Crystal & Symmetry & System & Functional & Result \\
\hline
Rb6MgV3Cu3Te7S6 & P21/c & - & ML-r2SCAN meta-GGA & r2SCAN-BTE orientationally averaged lattice thermal conductivity at 300 K in the isotopically pure limit 0.4 W/m-K \\
KBa2NaAg2F12 & C2 & at T = 300 K & ML-r2SCAN meta-GGA & isotopically pure lattice thermal conductivity 0.8 W/m-K \\